Predictions of a model fitted to DFT (not calculations)

crystal  symmetry  system  method  remark  transition level above valence band (0/-1) [eV]
YMgScS4  Imma  Vac_Y defect  ML-DD-RSH-CAM  further charges may be stable  1.51
Mg2GeS4  Pnma  Sb_Ge defect  ML-r2SCAN with HSE06 band edges  further charges may be stable  2.34
In2TeO6  P321  Ni_In defect  ML-HSE06  further charges may be stable  1.53
Sc2O3  Ia-3  Co on O's site  ML-r2SCAN with HSE06 band edges  further charges may be stable  4.00
SrCaCdP2  Cmc21  Vac_Ca defect  ML-r2SCAN with HSE06 band edges  further charges may be stable  0.08
BePO2N  P21  Be_N defect  ML-r2SCAN with HSE06 band edges  further charges may be stable  4.10
MoOF4  I4  Vac_O defect  ML-HSE06  further charges may be stable  5.06
AsSF  P21/m  N_S defect  ML-HSE06  further charges may be stable  1.40